Ti3Sb4Te7 (C2/m) was studied in ML-r2SCAN+rVV10, where its tensile modulus equals 56 GPa.
the PtSe2(0001) (P-3m1)/SrRuO3(010) (Pnma) interface, lattice match 2 was studied in ML-r2SCAN+rVV10, where its work function of the film minus that of the substrate equals 0.4 eV.
Within ML-r2SCAN, MnPt12In3 (P4/mmm) is found to have an ε2 at 5 eV excluding the intraband (Drude) term of 6.2.
Co2Cl (C2/m) was studied in ML-r2SCAN, where its ε2 at 1 eV excluding the intraband (Drude) term equals 15.
Within ML-r2SCAN+U, Mn2AlSiSbP2O13 (Cm) is found to have a bulk modulus of 96 GPa.
Within ML-r2SCAN+rVV10, C2HBr5 (P2_1/c) is found to have an energy separation between the two highest valence bands of 0.00 eV.
Within ML-r2SCAN+rVV10, AgCdGaTe3 (Cm) is found to have a vibrational free energy at 298 K of -63 meV/atom.
Within ML-r2SCAN+rVV10, K2Se (Pnma) (at 300 K) is found to have a frequency at 50% cumulative lattice thermal conductivity of 37 cm⁻¹.